Machine-learning estimates, not calculations

Task: estimate the surrogate r2SCAN+rVV10 result for Pm-3m TmAu(100) on P4/mbm Ta3B2(111).
Answer: work of separation 3.65 J/m²